Estimates, from a fitted model

For each compound: ML-estimated volume modulus [GPa]; ML-estimated volume per atom [Å³]; ML-estimated modulus of elasticity [GPa]
Sr2Cu3(SeGa)2 = 60, 20.5, 87
As7.2P0.8S8.1 = 12, 25.6, 18.9
ScAgHg2 = 90, 19.72, 76
Cs2Sr(CO3)2 = 35, 17.37, 37.3
CsYMo2O8 = 43, 17.12, 52
CaNb2 = 90, 22.1, 80
Y9VGe17 = 80, 20.3, 122
Hf2Ni12As7 = 170, 13.15, 165
Eu2PdF6 = 72, 15.16, 68
Zn2NBr0.6Cl0.4 = 72, 17.63, 82
InN4Yb3 = 170, 13.58, 207
InBiF6 [Fm-3m] = 30, 16.46, 45.1
Ba0.92GdLa0.08O2.833 = 110, 17.38, 129
MgHfTa2O8 [P2/c] = 180, 11.49, 214
Na24Ge136 = 57, 22.3, 72
VCO3 [R-3c] = 130, 9.45, 160